compound & space group & case & theory & formation energy of a pair of neighbouring anti-site defects [eV] \\
\hline
Ni3PdSi4 & P2_1/m & Ni_Pd–Pd_Ni double antisite, charge: 0 & ML-r2SCAN meta-GGA & 0.02 \\
Zr3SnFe & Pm-3m & Zr and Sn on each other's sites, charge: 0 & ML-r2SCAN meta-GGA & 1.70 \\
α-Li5AlO4 & - & Al_Li–Li_Al double antisite, charge: 0 & ML-r2SCAN+rVV10 & 1.91 \\
Mn5Si3 & I4/mcm & Mn_Si–Si_Mn double antisite, charge: 0 & ML-r2SCAN meta-GGA & 1.82 \\
Pd15CuAl4 & P4/mmm & Cu_Pd–Pd_Cu double antisite, charge: 0 & ML-r2SCAN meta-GGA & -0.13 \\
Ga2WN4 & Cc & N_Ga–Ga_N double antisite, charge: 0 & ML-r2SCAN meta-GGA & 8.43 \\
AcCd2Al2 & I4/mmm & Ac_Al–Al_Ac double antisite, charge: 0 & ML-r2SCAN meta-GGA & 3.26 \\
Y3ScSe6 & R-3 & Y_Sc–Sc_Y double antisite, charge: 0 & ML-r2SCAN+rVV10 & 0.11 \\
V4Al11 & P-1 & single Al ↔ V site swap, charge: 0 & ML-r2SCAN meta-GGA & 1.33 \\
YFe5As & P31m & Y and As on each other's sites, charge: 0 & ML-r2SCAN meta-GGA & 2.24 \\
SrMg4Ag2 & P4_2/mnm & Ag_Mg–Mg_Ag double antisite, charge: 0 & ML-r2SCAN meta-GGA & 0.58 \\
Ga2AsP & P-4m2 & As_Ga–Ga_As double antisite, charge: 0 & ML-r2SCAN meta-GGA & 2.78 \\